Machine-learning estimates, not calculations

One Fe atom in place of a host Ga atom paired with Mo substituting for Ga at nearest-neighbour distance in β-Ga2O3 was studied in ML-estimated HSE06, where its binding energy (positive if they attract) (Fe_Ga(0) + Mo_Ga(0) → Fe_Ga–Mo_Ga(0)) equals 0.1 eV.
Within ML-estimated HSE06, a vacant In site beside B at an In site in zinc-blende InP (remark: shallow levels aren't counted) is found to have a E(+1/0) − E_VBM of 0.22 eV.
Selenium at a silicon site paired with a hydrogen interstitial in silicon was studied in surrogate HSE06, where its binding energy in the neutral charge state equals 1.68 eV.
Within surrogate HSE06, the nearest-neighbour pair of the K_i defect and the Cu interstitial in α-Al2O3 is found to have a binding energy of the pair in charge state 0 of 1.28 eV.
S hopping via vacancies in SiC (space group F-43m) (3C, on C's site, paired with a vacancy of C, charge +2) was studied in surrogate r2SCAN, where its migration enthalpy equals 5.24 eV.
The nearest-neighbour configuration of Be occupying one Zr site and W on the Zr sublattice in monoclinic ZrO2 (space group P21/c) was studied in ML-HSE06 (remark: shallow levels aren't counted), where its location of ε(-2/-3) above the valence band edge equals 5.13 eV.
Fluorine replacing an oxygen atom paired with an extra, interstitial iron atom in Si2N2O (space group Cmc21) was studied in ML-HSE06 (remark: shallow levels aren't counted), where its transition level above valence band (0/-1) equals 4.57 eV.
A complex of boron at a copper site and lanthanum on the copper site in cuprite (Cu2O) was studied in ML-predicted HSE06, where its binding energy at E_F = mid-gap equals 0.41 eV.
The nearest-neighbour pair of interstitial N and P occupying one N site in w-AlN was studied in ML-HSE06, where its binding energy (positive if they attract) (P_N(0) + N_i(-1) → P_N–N_i(-1)) equals 0.5 eV.
Within surrogate HSE06, a F_i interstitial next to a nickel interstitial in diamond-cubic Ge (remark: shallow levels aren't counted) is found to have a CBM-referenced depth of ε(+1/-1) of 0.64 eV.
The nearest-neighbour pair of C substituting for O and a single S atom replacing O in cubic Sc2O3 was studied in surrogate HSE06 (remark: shallow levels aren't counted), where its depth of the +2/+1 level below the CBM equals 2.71 eV.
The +1 state of the interstitial H atom in LaAlO3 (space group R-3c) (rhombohedral) was studied in ML-estimated r2SCAN, where its migration enthalpy equals 0.46 eV.
A nearest-neighbor pair of substitutional Sb on the Ga sublattice and an O atom occupying a N site in wurtzite GaN (space group P63mc) was studied in ML-predicted HSE06 (remark: shallow levels aren't counted), where its E(+3/+2) − E_VBM equals 2.11 eV.
Cl at a site normally held by O in the first coordination shell of a single Al atom replacing Ti in anatase TiO2 was studied in surrogate HSE06, where its charge-conserving binding energy for Al_Ti(-1) + Cl_O(+1) → Al_Ti–Cl_O(0) equals 0.58 eV.
Within ML-estimated HSE06, C at an interstitial site with the W-on-Hf substitution as its nearest neighbour in monoclinic HfO2 is found to have a binding energy (attraction positive) for W_Hf(+1) + C_i(+4) → W_Hf–C_i(+5) of -0.69 eV.
Within surrogate HSE06, a single Sb atom replacing Zr immediately neighbouring Sr substituting for Hf in Hf0.5Zr0.5O2 in hafnia's polar orthorhombic form, with Hf and Zr in alternate (001) planes is found to have an energy gain upon Sb_Zr(-1) + Sr_Hf(-2) → Sb_Zr–Sr_Hf(-3) of -0.02 eV.
Within ML-estimated HSE06, a single F interstitial and the Co_i defect on neighbouring sites in diamond (remark: shallow levels aren't counted) is found to have a ε(0/-1) referenced to the valence band edge of 4.88 eV.
Within ML-estimated HSE06, a vacancy on the nitrogen site paired with a Na_i interstitial in h-BN (space group P63/mmc) (remark: shallow levels aren't counted) is found to have a (0/-1) level measured from the valence band maximum of 5.28 eV.
A nearest-neighbor pair of tin substituting for strontium and magnesium at a strontium site in tetragonal SrTiO3 was studied in ML-HSE06 (remark: shallow levels aren't counted), where its +2/0 level, VBM-referenced equals 2.64 eV.
Hafnium on the cerium site paired with a fluorine interstitial in fluorite CeO2 was studied in ML-HSE06, where its binding energy (positive if they attract) (Hf_Ce(+1) + F_i(0) → Hf_Ce–F_i(+1)) equals 0.66 eV.
The 1NN complex of the Be_i defect with As at a site normally held by Si in alpha-quartz SiO2 (space group P3221) was studied in surrogate HSE06 (remark: shallow levels aren't counted), where its ε(+3/+1) above the valence band maximum equals 1.19 eV.
The nearest-neighbour configuration of Be on the Mo sublattice and Ti on the Mo sublattice in bulk 2H-MoS2 was studied in estimated HSE06, where its binding energy evaluated at mid-gap equals 0.02 eV.
The Te_As substitutional defect directly beside a single Li atom replacing Al in zinc-blende AlAs (space group F-43m) was studied in surrogate HSE06, where its binding energy (positive if they attract) (Li_Al(-2) + Te_As(+1) → Li_Al–Te_As(-1)) equals 1.17 eV.
Within ML-predicted HSE06, interstitial N directly beside an extra Cu atom between lattice sites in hexagonal La2O3 (space group P-3m1) (remark: shallow levels aren't counted) is found to have an energy of the 0/-2 transition above the valence band top of 4.64 eV.
Within ML-HSE06, Sr on In's site next to a vacancy of In in bixbyite In2O3 (space group Ia-3) is found to have a binding energy with the Fermi level at the conduction band's bottom of -0.65 eV.
Within ML-estimated HSE06, the Be_Zn-N_O complex in crystalline InGaZnO4, with Ga and Zn ordered in rows is found to have a binding energy for E_F pinned at the conduction band's bottom of -0.07 eV.
The S vacancy with substitutional Sn on the W site as its nearest neighbour in bulk 2H-WS2 was studied in estimated HSE06 (remark: shallow levels aren't counted), where its 0/-1 ionization level above the VBM equals 0.21 eV.
The O_i defect adjacent to a vacant Zn site in zinc-blende ZnS was studied in estimated HSE06, where its binding energy for E_F pinned at the conduction band's bottom equals -2.29 eV.
The first-neighbour pair formed by the Ba_Y substitutional defect and one F atom in place of a host O atom in cubic Y2O3 was studied in estimated HSE06, where its reaction energy gain for Ba_Y(0) + F_O(+1) → Ba_Y–F_O(+1) equals 0.38 eV.
As migration by the vacancy mechanism in GaP (space group F-43m) (zinc-blende, on P's site, paired with a vacancy of P, charge -1) was studied in ML-predicted HSE06, where its migration barrier equals 2.8 eV.
The Be interstitial [0] in fluorite CaF2 was studied in estimated HSE06, where its long-range migration barrier equals 0.84 eV.
Within ML-predicted HSE06, As at a site normally held by Zn directly beside the Cu_Zn substitutional defect in wurtzite ZnO is found to have a binding energy (positive if they attract) (As_Zn(+3) + Cu_Zn(0) → As_Zn–Cu_Zn(+3)) of 0.19 eV.